Key facts about Rb4Pd9
• ML-estimated Debye temperature θ_D: 195 kelvins
Key facts about P0.02As1.98O5
• ML-estimated E_g: 4.1 eV